Source of all values: a machine-learned model estimating the named method's output, not calculations or measurements. Some random noise has been added.

With the surrogate r2SCAN functional, the segregation energy (final minus initial energy as the dopant leaves the semiconductor interior for the best interface site) for interstitial Nb at the interface that Si(111) forms with CaGe2 (CaSi2 type) (remark: an idealized interface) works out to -0.6 eV.
Evaluating the dopant segregation energy (best interface site relative to the semiconductor interior, negative if the interface is preferred) for Ru on Ge(110) with the N interstitial at the interface (remark: an idealized interface) with surrogate r2SCAN gives -1.6 eV.
Estimated minimum segregation energy (interface minus semiconductor interior, at the most favourable site) for an extra Nb atom between lattice sites at the interface of Si(001) with an overlayer of Ta2Si (remark: an idealized interface) (surrogate r2SCAN): -1.4 eV.
Method: surrogate r2SCAN; property: dopant segregation energy (positive if the dopant prefers the semiconductor interior to every interface site); structure: interstitial Nb at the boundary between Si(110) and a film of ErSb (remark: an idealized interface); value: about -1.7 eV.
Within surrogate r2SCAN, the dopant segregation energy for a single Pt interstitial at the Ge(111) face beneath a layer of PtGe2 (remark: an idealized interface) comes to -1.6 eV.
Surrogate r2SCAN segregation energy per dopant atom for N occupying one Si site at the interface between IrO2 (rutile type) and SiGe(001) (remark: an idealized interface): -2.0 eV.
In the case of Te on a host lattice site located at the SiGe(001)/LaSi boundary (remark: an idealized interface), the interfacial dopant segregation energy from surrogate r2SCAN is about -2.55 eV.
For an extra Co atom between lattice sites where Y (hcp) meets Si(001) (remark: an idealized interface), the surrogate r2SCAN segregation energy (final minus initial energy as the dopant leaves the semiconductor interior for the best interface site) is -2.5 eV.
In the case of an extra Nb atom between lattice sites sitting between the Pt film and the Si(110) surface (remark: an idealized interface), the segregation energy from surrogate r2SCAN is -2.4 eV.
Surrogate r2SCAN puts the interface segregation energy (lowest-energy interface site minus semiconductor bulk site) for the Mn interstitial at the plane of contact between amorphous Al0.9Mg0.1O1.45 and SiGe(001) (remark: an idealized interface; a learned potential made the glass) at about 0.0 eV.
Our surrogate r2SCAN estimate of the segregation energy (energy change on moving the dopant from inside the semiconductor to its most stable interface site) for the Pb/SiGe(110) interface with an interstitial Mn atom (remark: an idealized interface) is -0.9 eV.
Surrogate r2SCAN predicts the interface segregation energy for the Ti_i defect placed at the NiSi2 (fluorite type)-on-Ge(110) interface (remark: an idealized interface) to be -3.4 eV.
The surrogate r2SCAN segregation energy (minimum dopant energy over interface sites minus its energy within the semiconductor) for Bi occupying one Si site at the buried interface of AuAl2-covered Si(001) (remark: an idealized interface) is -1.9 eV.
